Estimates from a network trained on simulations for real and hypothetical materials (not first-principles results)

Compound	Symmetry	Theory	Formation enthalpy [eV atom⁻¹]
monoclinic C2H7O8PNi	P21/c, No. 14	ML-r2SCAN+rVV10	-1.24
Rb2Ca6O7	P42/mnm	ML-HSE	-2.50
orthorhombic YCo7Si2B4	Pbam, No. 55	ML-r²SCAN	-0.44
Sr6MgGa3Pd6	Pnma	ML-r²SCAN	-0.66
orthorhombic Cs3CuSn4	Pmmn, No. 59	ML-HSE	-0.26
triclinic K2PtAs2Se6	P-1, No. 2	ML-r2SCAN+rVV10	-0.59
monoclinic LaSb3Cr4O12	Pm, No. 6	ML-r²SCAN	-2.17
tetragonal Nb14VGa	P4/mmm, No. 123	ML-r²SCAN	-0.03
rhombohedral CaSnCl6	R-3, No. 148	ML-r2SCAN+rVV10	-1.81
HfZr9TaCr4Fe2	I4mm	ML-r²SCAN	0.08
rhombohedral RbAg2RhCl6	R-3, No. 148	ML-r2SCAN+rVV10	-1.08
trigonal WBP8	P-31c, No. 163	ML-r²SCAN	-0.11